Machine-learning estimates for materials that may not exist

Formula  Symmetry  Case  Method  Remark  Result
Rh5IrAs3  Amm2, No. 38  (102) face  an ML model of the study of adsorption in HSE06+D4 (starting from r2SCAN's structures)  -  E_ads of CO (HSE06+D4) -2.61 eV
Zr4FeC3P2  P21/m, No. 11  (10-1) face  ML-r2SCAN  -  workfunction 4.02 eV
ScPt(110) (Pm-3m)/KN3(112) (I4/mcm) Schottky contact  -  -  ML-r2SCAN+rVV10 with HSE06 band edges  this method failed a lab check  n-SBH 1.72 eV
PtBi/ZnSe(001) stack  -  -  ML-r2SCAN with HSE06 band edges  this method failed a lab check  n-SBH 1.29 eV
Mg2Hg3SeS4  I-4m2, No. 119  -  ML-r2SCAN  -  total (electronic + ionic) dielectric constant 14.0
Ag2Te3  R-3m, No. 166  (0001) face  an ML model of the study of adsorption in HSE06+D4 (starting from r2SCAN's structures)  -  HSE06-D4 Ead of O 1.92 eV
YCo2O6  Immm  (110) surface  ML-r2SCAN  -  E_surf 0.83 J m⁻²
Ni2Cu5Sb  I4/mmm  (001) surface  ML-r2SCAN  -  workfunction 4.54 eV
Ca6Mg2ZnSb3As3  Cmc21, No. 36  temp. 300 K  ML-r2SCAN+rVV10  -  isotopically pure lattice thermal conductivity 1.93 W/(m·K)
AuCa on amorphous ZrO2  -  -  ML-r2SCAN  a learned potential made the glass; this method failed a lab check  metal gate effective work function 3.57 eV
corundum-type Ga2O3(0001)/Ag(111) interface  -  -  ML-r2SCAN+rVV10 with HSE06 band edges  -  n-SBH 1.97 eV
Ba2NiO3  Pnma, No. 62  (011) face  ML-RPBE  -  ΔE_H (RPBE) -0.47 eV
ZrOs/Cd2SeTe(110) stack  -  -  ML-r2SCAN with HSE06 band edges  this method failed a lab check  n-SBH -0.31 eV
ZrN  Fm-3m, No. 225  (100) face  ML-RPBE  -  ΔE_C (RPBE) 3.15 eV
InTaO4(010)/Ir(111) interface  -  -  ML-r2SCAN+rVV10 with HSE06 band edges  -  n-SBH 2.03 eV
Pa2O4F  R-3m, No. 166  (10-14) face  ML-r2SCAN  -  workfunction 2.94 eV
Zn(BF4)2  C2/m, No. 12  (110) face, from the bulk band edges  ML-HSE06  -  ionization potential 11.96 eV
K2MgBr2Cl2  I4/mmm, No. 139  -  ML-r2SCAN+rVV10  -  estimated bandgap 5.07 eV
Sc6Mg2C  Fm-3m, No. 225  (111) face  ML-r2SCAN+rVV10  -  workfunction 3.97 eV
TiSb2/Si(111) stack, with interfacial Te  -  -  ML-r2SCAN  -  energy per unit interface area 0.94 J m⁻²
Ag(100) (Fm-3m)/Sc2S3(001) (Fddd) Schottky contact  -  -  ML-r2SCAN+rVV10 with HSE06 band edges  this method failed a lab check  n-SBH 0.26 eV
Pt2Sn3/AlGaN2(10-10) stack  -  -  ML-r2SCAN with HSE06 band edges  this method failed a lab check  n-SBH 2.13 eV
MgSc2ZnIn4Pd8  R-3m  (01-18) surface  ML-r2SCAN  -  meta-GGA (r2SCAN) adsorption energy for *N -0.43 eV
Fe9GeSbAs6O38  P4, No. 75  -  ML-r2SCAN+U and HSE06  -  total (electronic + ionic) dielectric constant 13.9